Estimates from a network trained on simulations for possibly hypothetical materials (not calculations)

Y5AlSn4Pd2Ru3 (111) surface [P-4, #81]
functional: ML-r2SCAN
work function: 3.60 eV

InGaS3 [Cmc21, #36], neutral vacant In site, In-rich chemical potentials
functional: ML-r2SCAN
formation energy: 5.03 eV